Surrogate-model predictions

estimated r²SCAN+rVV10 run on Amm2 SrNb6O16(010) on C2/c Bi2Ti4O11(100) finished: work of separation = 0.9 J/m²
estimated r²SCAN+rVV10 run on F-43m CdSe(110) on Pnma LaYO3(100) finished: work of separation = 1.1 J/m²